crystal, space group, case, theory, remark, result
Ni5Ta3O12, "R-3, no. 148", -, ML-DFT (r2SCAN), -, bulk modulus B0 179 GPa
Co8AlSi4, "R-3m, no. 166", (11-20) surface plane, ML-DFT (PBEsol), -, workfunction 4.97 eV
HfTi4Fe5, P4/mmm, -, ML-DFT (r2SCAN), -, ħω_p 3.73 eV
double-layer LuSe3, -, -, ML-r²SCAN+rVV10, this method failed a lab check, W_sep 0.385 J m⁻²
a-Si0.63Al0.25Ba0.12O1.41N0.23, -, -, ML-r²SCAN with HSE06's shift, a learned potential made the glass; this method failed a lab check, predicted Tauc gap energy ET 5.81 eV
NdPdSb2, P4/nmm, -, ML-DFT (r2SCAN), -, shear modulus 30.4 GPa
Al2Te5, "C2/m, no. 12", bromine at the tellurium position (Br(Te)), ML-r²SCAN+rVV10 with HSE06 band edges, further charges may be stable, (+/0) level relative to the valence band maximum 1.20 eV
amorphous Ca76Ge24, -, -, ML-DFT (r2SCAN), a learned potential made the glass, mass density 2.27 g/cm^3
crystalline Zr3TiN4/a-Al2O3, -, -, ML-DFT (r2SCAN), a learned potential made the glass, work per unit area to separate the interface without relaxation 1.63 J m⁻²
"a-Bi2O3–Y2O3–HfO2–SiO2 (25.4 mol% Bi2O3, 19.6 mol% Y2O3, 30.4 mol% HfO2, 24.6 mol% SiO2)", -, -, ML-r²SCAN+rVV10, a learned potential made the glass, mass density 7.03 g/cm^3
Ca0.5Pb0.5HfO3/BiScO3 on YBiO3(001), -, -, an ML model of a dielectric-dependent hybrid with spin–orbit coupling, this method failed a lab check, valence band lineup (Ca0.5Pb0.5HfO3 measured from BiScO3) 0.20 eV
TiN (110)/1L GaS, -, -, ML-r²SCAN+rVV10, -, energy per unit area to separate the interface into unrelaxed slabs 1.87 J m⁻²